compound	symmetry	method	effective mass of electrons [m_0]
orthorhombic C3H9N3O2	P212121	ML-r2SCAN+rVV10	6
monoclinic Ac1 Bi2 Na3 S6	C2/m	ML-r2SCAN+rVV10	0.6
Dy2SF4	R-3m	ML-r2SCAN meta-GGA	1.2
trigonal Al8 In6 Ir1 O24 Tl1	P-3m1	ML-r2SCAN meta-GGA	0.4
tetragonal Br3 Cs1 Eu1	I4/mcm	ML-r2SCAN+rVV10	0.4
triclinic C9H11NOS	P-1	ML-r2SCAN, without spin-orbit coupling, over all directions	5
P4H24C27N12	P21/c	ML-r2SCAN+rVV10	7
NH4BiO2	P21/c	ML-r2SCAN+rVV10	0.6
Sr2InRhO6	P21/c	ML-r2SCAN meta-GGA	7
monoclinic Cr2 H3 Na1 O10 Zn2	C2/m	ML-r2SCAN+rVV10	4
trigonal Bi3 In1 N4 O16	P312	ML-r2SCAN meta-GGA	2.1
orthorhombic Cs2 I5 K1 Li2	Pnma	ML-r2SCAN meta-GGA	0.4